Machine-learning estimates, not calculations

We ran ML-predicted HSE on a defect pair of a Hf dopant on an Y site and a Nb dopant on an Y site in cubic yttrium oxide (remark: shallow levels aren't counted) and found that its transition level above valence band (+2/+1) is 3.88 eV.
When Mg on Zn's site next to interstitial Cr in wurtzite ZnO (P63mc) is calculated with ML-estimated HSE (remark: shallow levels aren't counted), the transition level above valence band (+1/0) is 2.42 eV.
We ran estimated HSE on As on Te's site next to interstitial Li in zinc-blende CdTe (F-43m) and found that its binding energy (positive if they attract) (As_Te(-1) + Li_i(+1) → As_Te–Li_i(0)) is 0.5 eV.
We ran ML-predicted HSE on a defect pair of a Sc dopant on a Zn site and an interstitial Cu atom in zinc-blende ZnSe (#216) and found that its binding energy (positive if they attract) (between neutral defects) is 0.89 eV.
When a defect pair of a Ga dopant on an O site and an interstitial C atom in rock-salt magnesium oxide is calculated with surrogate HSE, the binding energy (positive if they attract) (Ga_O(+2) + C_i(+1) → Ga_O–C_i(+3)) is 1.69 eV.
When Si on Ga's site next to interstitial Ni in wurtzite GaN (P63mc) is calculated with surrogate HSE, the binding energy (positive if they attract) (Si_Ga(+1) + Ni_i(+1) → Si_Ga–Ni_i(+2)) is -0.6 eV.
When Hf on Al's site next to Se on O's site in α-Al2O3 (R-3c) is calculated with ML-estimated HSE, the binding energy (positive if they attract) (Hf_Al(+1) + Se_O(+3) → Hf_Al–Se_O(+4)) is -0.95 eV.
We ran ML-r²SCAN on interstitial Ca (Ca_i) diffusion in bixbyite scandium oxide (charge state +2) and found that its migration barrier is 1.83 eV.
We ran ML-predicted HSE on Sc on Si's site next to Y on Si's site in α-quartz SiO2 (P3221) and found that its binding energy (positive if they attract) (Sc_Si(+1) + Y_Si(+1) → Sc_Si–Y_Si(+2)) is 1.36 eV.
We ran estimated HSE on a defect pair of a Mg dopant on a Ga site and a Te dopant on an O site in beta-gallium oxide (#12) (remark: shallow levels aren't counted) and found that its transition level above valence band (+4/+3) is 0.53 eV.
When a defect pair of an interstitial Na atom and a native O interstitial in HfO2 (hafnium oxide) (#29) is calculated with surrogate HSE (remark: shallow levels aren't counted), the transition level above valence band (+1/-1) is 2.07 eV.
When a defect pair of a S dopant on an O site and a Sn dopant on an In site in bixbyite indium oxide (#206) is calculated with estimated HSE, the binding energy (positive if they attract) (S_O(+4) + Sn_In(+1) → S_O–Sn_In(+5)) is -1.43 eV.